Machine-learning estimates, not calculations

Crystal  Symmetry  Case  Theory  Result
AlN  P63mc  Cd_Al bound to a nearest-neighbour Al vacancy with charge -4, wurtzite  ML-predicted r2SCAN  migration barrier 2.37 eV
Si  Fd-3m  I_Si–V_Si pair carrying total charge 0, diamond-cubic  ML-predicted r2SCAN  migration enthalpy 1.85 eV
fluorite CaF2  -  Au in interstitial configuration in charge state +3  ML-estimated r2SCAN  rate-limiting migration barrier 2.13 eV
MgO  -  Te_O + V_O complex in the 0 charge state, rock-salt  ML-estimated r2SCAN  activation energy for migration 4.92 eV
zinc-blende CdTe  -  F on Te moving with a neighbouring V_Te carrying total charge +3  estimated HSE06  migration energy 1.1 eV
ZrO2  -  interstitial Co atom in the +3 charge state, tetragonal  surrogate r2SCAN  long-range migration barrier 2.67 eV
Y3Al5O12  Ia-3d  chlorine hopping via vacancies, garnet, on O's site, paired with a vacancy of O, charge +3  estimated r2SCAN  migration barrier 1.92 eV
crystalline InGaZnO4, with Ga and Zn ordered in rows  -  +2 state of Ca_i  surrogate r2SCAN  hopping barrier for long-range diffusion 1.1 eV
GaSb  F-43m  interstitial Hf diffusion, zinc-blende, charge +2  estimated HSE06  hopping barrier for long-range diffusion 1.6 eV
θ-Al2O3  -  +2 state of interstitial Cr  ML-predicted r2SCAN  kinetic barrier to long-range diffusion 0.75 eV
TiO2  -  interstitial W atoms carrying total charge +4, rutile  ML-predicted HSE06  migration barrier 1.75 eV
In2O3  Ia-3  N_int with charge -3, bixbyite  ML-estimated HSE06  migration barrier 2.12 eV
ZnSe  F-43m  0 state of Sn_int, zinc-blende  estimated HSE06  migration enthalpy 0.72 eV
InP  -  Au on interstitial sites in charge state +1, zinc-blende  surrogate r2SCAN  migration energy 0.7 eV
YF3  Pnma  migration of interstitial Sb, orthorhombic, charge +1  ML-predicted r2SCAN  migration barrier 0.91 eV
BeO  -  As(i) in charge state -1, wurtzite  ML-r2SCAN  migration energy 1.23 eV